At the ML-r2SCAN+rVV10 level, the Ta-terminated TaN(10−11) (tungsten carbide structure)–K(110) interface shows an interfacial distance of 3.06 Å.